Compound, Symmetry, Functional, Remark, Result
Si₀.₅₇B₀.₂₅Zr₀.₁₈O₁.₈₇₅ glass, -, ML-r2SCAN+rVV10, a learned potential made the glass, gravimetric density 2.66 g/cm^3
Mg₃Rh₂Pt, Cmmm, ML-r²SCAN, -, plasma energy ħω_p 6.03 eV